## Nb4SbTe (space group P4mm, no. 99)
ML-HSE06 results
predicted band-gap energy: 0.00 eV

## KScPd2O6 (space group P2_1, no. 4)
ML-r2SCAN results
bulk elastic modulus: 74 GPa

## B in Co at 900 K
ML-r2SCAN results
grain-boundary segregation free energy ΔG_seg: -1.42 eV

## amorphous Fe0.46Cr0.14B0.4 alloy
ML-r2SCAN results
remark: a learned potential made the glass; the modulus is about 15% above a fully relaxed glass's
Young's modulus (Y): 222 GPa

## amorphous Si92La8 oxynitride with 11% N
ML-r2SCAN+rVV10 results
remark: a learned potential made the glass
Young's modulus (Y): 81 GPa

## TaIBr4 (space group P-1)
ML-HSE06 results
predicted band-gap energy: 2.39 eV

## LiGe2VO6 (space group P21/c)
ML-r2SCAN+U results
bulk elastic modulus: 102 GPa

## Cu3Au(111)–rutile-structured SiO2(100) interface
ML-r2SCAN+rVV10 results
remark: this method failed a lab check
ideal work of separation: 0.36 J m-2

## Mg2AlAuF10 (space group R-3c, no. 167)
ML-r2SCAN results
remark: without LO-TO splitting
highest-frequency Γ mode without LO–TO splitting: 656 cm-1

## Ir(111)–4H-structured SiC(11−20) interface
ML-r2SCAN+rVV10 results
remark: this method failed a lab check
ideal work of separation: 3.59 J m-2

## monolayer MoSe2 on Hf(0001)
ML-r2SCAN+rVV10 results
unrelaxed work of separation W_sep: 2.11 J m-2

## TlPbMgInSe4 (space group Imma, no. 74), (110) surface
ML-r2SCAN results
IP: 4.82 eV

## K3Bi5Ag2S10 (space group Pnnm, no. 58)
ML-r2SCAN+rVV10 results
valence-band hole effective mass: 0.83 m_0

## CaLaCu4Ge4 (space group P4/nmm, no. 129)
ML-r2SCAN results
formation energy per atom: -0.47 eV per atom

## KTaO3–LaAl0.25Sc0.75O3 heterointerface grown on YLuO3(001)
an ML model of a dielectric-dependent hybrid+SOC results
remark: this method failed a lab check
conduction band offset (LaAl0.25Sc0.75O3 relative to KTaO3): 2.62 eV

## Be2SeS (space group P-42c, no. 112)
ML-r2SCAN results
shear modulus μ: 62 GPa